# Estimates from a network trained on simulations for known or invented materials (not calculations)

an ML model of the study of adsorption in HSE06 (starting from r2SCAN's structures) run on TiW3In in P4/nmm, (100) surface finished: hybrid-DFT (HSE06) adsorption energy for *H = -1.08 eV
ML-r2SCAN+rVV10 run on film of Ba(110) on CaMoO4(112) (remark: this method failed a lab check) finished: separation work = 1.45 J/m^2
ML-r2SCAN meta-GGA run on interface between Ti3Co and amorphous HfO2 (remark: a learned potential made the glass; this method failed a lab check) finished: metal gate effective work function = 3.54 eV
ML-r2SCAN meta-GGA run on ScTa5C6 in P-3m1 finished: estimated E_gap = 0.00 eV
ML-r2SCAN meta-GGA run on YTiRe2N6 in Amm2 finished: intrinsic resistivity at 300 K = 130 μΩ-cm
ML-r2SCAN+rVV10 with HSE06 band edges run on P2/c LuTaO4(010) on C2/c ZnSiO3(110) finished: valence band lineup (film measured from the substrate) = 0.05 eV
ML-HSE06+SOC run on Al0.6875Ga0.3125As0.875P0.125/AlAs1−xPx (x = 0.4375) interface (substrate: GaAs(001)) (remark: this method failed a lab check) finished: conduction band lineup (second layer measured from the first layer) = -0.32 eV
ML-r2SCAN meta-GGA run on Ga6Se7 in P21/m finished: bulk modulus K = 24.0 GPa